Learned estimates of DFT results for materials that may not exist.

* rhombohedral As₃₂Ir₃Pd₁₀Pt₃ (R-3): ML-DFT (r2SCAN) ΔEf -0.38 eV per atom
* rhombohedral BaZn₂V₂O₈ (R-3): ML-DFT (r2SCAN) ΔEf -2.50 eV per atom
* GaRhI6 (Pnna): ML-r2SCAN+rVV10 ΔEf -0.42 eV per atom
* cubic MoRu₄Ga₃ (Im-3m): ML-DFT (r2SCAN) ΔEf -0.33 eV per atom
* tetragonal Y₅Zr₄Al (P4/mmm): ML-DFT (r2SCAN) ΔEf -0.01 eV per atom
* monoclinic Ni₅Ir (C2/m): ML-DFT (r2SCAN) ΔEf 0.03 eV per atom
* orthorhombic NaTa₃N₅ (Cmcm): ML-DFT (r2SCAN) ΔEf -1.16 eV per atom
* PdAlGe (F-43m): ML-DFT (r2SCAN) ΔEf -0.46 eV per atom
* monoclinic Y₄OsCl₄ (C2/c): ML-DFT (r2SCAN) ΔEf -1.77 eV per atom
* La2Y3Co (P-1): ML-DFT (r2SCAN) ΔEf 0.03 eV per atom
* monoclinic Sr₃Mg₂Pd₄ (C2/m): ML-DFT (r2SCAN) ΔEf -0.58 eV per atom
* tetragonal C₁₆H₁₄N₂O (I-42m): ML-r2SCAN+rVV10 ΔEf -0.05 eV per atom